Estimated by a model fitted to DFT

When Pm-3m ScAl3(111) on I4/mmm Pt2Si(100) is calculated with surrogate r2SCAN+rVV10, the W_sep is 3.16 J m-2.

We ran surrogate r2SCAN+rVV10 on Cu(110) grown on Tl2PtCl6(110) (remark: this method failed a lab check: work of separation) and found that its W_sep is 1.37 J m-2.